Estimates, from a fitted model

For each compound: ML-estimated relative permittivity; ML-estimated bulk modulus [GPa]; ML-estimated band gap [electron-volts]; ML-estimated characteristic Debye temperature [K]
Sr12Li6Ge3As14: 15.8 45.1 1.12 273
Sr3MnNb2O9: 40.5 144 2.41 456
CsTaO3: 127 65 3.86 264
Ba0.58Ca0.42ZrO3: 46.8 151 5.09 540
BiSb0.9P0.1O4: 23.2 101 3.14 337
SmRu7O12: 16.7 235 0.47 490
Nb0.02PtO2: 14.3 223 1.42 388
ZnTiNb2O8 (P2/c): 29.3 179 3.50 484